# Predictions of a model fitted to DFT for possibly hypothetical materials (not simulated directly)

Within ML-r²SCAN+rVV10, ML α-In2Se3 (octahedral In down) in contact with W(100) is found to have an unrelaxed interfacial cleavage energy of 5.52 J/m^2.